Estimates, from a fitted model

# ML-estimated total thermal conductivity [W/(m K)]; ML-estimated highest phonon frequency [cm^-1]
BVFe$_2$ = 35.4, 566
NaMnBiTe4 = 0.92, 190
LiYSe$_2$ = 2.56, 257
Ba$_5$In$_4$P$_6$ (space group Pmmn) = 1.43, 289
MgSnO$_3$ = 11.5, 666
KNiP = 14.9, 437
MoSi = 24.8, 449
HfNiSb = 11.0, 236